Learned estimates of DFT results for real and hypothetical materials (not calculations)

We ran ML-r2SCAN+rVV10 on the (10-10) surface of Cr6BiS5 (P-62m) and found that its WF is 4.43 eV.

When the (111) surface of Sc6LaMg5 (Cmmm) is calculated with ML-r2SCAN, the WF is 3.28 eV.

When the (110) surface of In10Mo2Rh6C (C2/m) is calculated with ML-r2SCAN+rVV10, the WF is 4.37 eV.

We ran ML-r2SCAN on the (212) surface of ScZnAl2 (P4/mmm) and found that its WF is 3.91 eV.